Estimated by a model fitted to DFT

Formula & Case & Method & Complex binding energy for total charge -3 [eV] \\
\hline
rutile SnO2 & Mg_Sn-V_Sn pair & ML-predicted HSE06 & 0.13 \\